Task: estimate the ML-r2SCAN with HSE06 band edges result for V3Si on 4H-SiC(000-1) (remark: this method failed a lab check).
Answer: electron injection barrier 1.28 eV

Q: What does ML-r2SCAN with HSE06 band edges give for a vacant nitrogen site in monoclinic ordered In0.25Al0.75N (Cm, no. 8) (remark: further charges may be stable)?
A: The E(+1/0) - E_VBM is 3.31 eV.